Learned estimates of DFT results for materials that may not exist:

| Crystal | Space group | System | Theory | Ionization potential [eV] |
|---|---|---|---|---|
| rhombohedral Ca2AuO2Cl | R-3m | (0001) surface plane | ML-r2SCAN | 6.64 |
| monoclinic SnIrCl5 | P21 | (100) surface plane | ML-r2SCAN | 6.92 |
| monoclinic Pt2VO6 | C2/m | (101) surface plane | ML-r2SCAN | 6.28 |
| trigonal K2SrCaTa2O8 | P-3m1 | (01-11) surface plane | ML-r2SCAN | 4.97 |
| orthorhombic PbAl2O4 | Pna21 | (010) surface plane | ML-r2SCAN | 6.18 |
| triclinic CrTe7O16 | P1 | (01-1) surface plane | ML-r2SCAN | 5.29 |
| tetragonal Ag2BaSnS4 | I-42m | (110) surface plane | ML-r2SCAN | 4.63 |
| orthorhombic RbMgWN3 | Cmcm | (001) surface plane | ML-r2SCAN+rVV10 | 3.95 |